Rough figures, taken from calculations and perturbed at random

{"formula": "monoclinic HfO2", "sg": "P21/c", "case": "S on O's site next to Ta on Hf's site", "xc": "approximate HSE06", "remark": "the host may rearrange around S_O–Ta_Hf(+7); S_O–Ta_Hf(+7) may not be converged; the host may rearrange around S_O(+6); S_O(+6) may not be converged; a level of S_O–Ta_Hf may be missing", "fixed-charge binding energy (q = +7) [eV]": -1.09}